# Neural-network predictions (not first-principles results)

Formula; Symmetry; System; Functional; Remark; Result
V(110) on NaF(110) (rock salt structure); -; -; ML-r2SCAN+rVV10 with HSE06 band edges; -; n-type barrier height 1.80 eV
RaWO4(001); P2_1/c, No. 14; from the bulk band edges; ML-DFT (r2SCAN); -; VBM depth below vacuum 6.01 eV
RaCeO3; Pm-3m, No. 221; Ra_i migration, ion charge: 2, path: the easiest; ML-HSE06 on a learned potential's paths; -; migration energy barrier 0.47 eV
YTaO4; I4_1/a, No. 88; Y_i center, optimal growth conditions for forming the defect; ML-r2SCAN with HSE06 band edges; further charges may be stable; defect formation energy at mid-gap 3.08 eV
gold in tantalum at 450 K; -; -; ML-DFT (r2SCAN); -; free energy of grain boundary segregation -0.58 eV
SiO2 covered by Ru3Pt; -; -; ML-DFT (r2SCAN); a learned potential made the glass; W_sep (unrelaxed) 0.67 J/m2
SrTiSiO5; C2/c, No. 15; -; ML-DFT (r2SCAN); -; high-frequency dielectric constant 4.14
La4SiO8(11-20); P6_3/m, No. 176; -; ML-DFT (r2SCAN); -; γ_surf 0.92 J/m2
PtSbS; P2_13, No. 198; -; ML-r2SCAN+rVV10; -; bulk modulus 119 GPa
Pna2_1 MgGeN2 (010) deposited on P-3m1 La2O3 (01-11); -; -; ML-r2SCAN+rVV10; this method failed a lab check; work of separation 1.64 J/m2
HfSiO4 covered by crystalline NbTiN2; -; -; ML-DFT (r2SCAN); "a learned potential made the glass; this method failed a lab check"; EWF 3.94 eV
Y2MgPd3Ge4(113); P-4m2, No. 115; -; ML-DFT (r2SCAN); -; γ_surf 1.13 J/m2